Estimates for ideal, clean interfaces

| Crystal | Functional | Interfacial work of separation [J/m^2] |
|---|---|---|
| AlGaAs2 (001) [zincblende (100)] with a ZnSnSb2 (100) overlayer | ML-r2SCAN+rVV10 | 0.69 |